Values estimated by a neural network for known or invented materials (not simulated directly):

compound	space group	case	method	IP [eV]
ZnCdSb$_{2}$F$_{10}$(10$\bar{2}$)	P2$_{1}$/c	from the bulk band edges	ML-HSE06	8.31
Rb$_{3}$Ti$_{4}$P$_{9}$Se$_{6}$S$_{25}$(10$\bar{1}$1)	P6$_{3}$	from the bulk band edges	ML-r2SCAN+rVV10	5.79
GaAl$_{31}$N$_{32}$(221)	P$\bar{4}$3m	from the bulk band edges	ML-r2SCAN	6.10
YCuSeO$_{2}$(111)	Pbcm	from the bulk band edges	ML-HSE06	5.38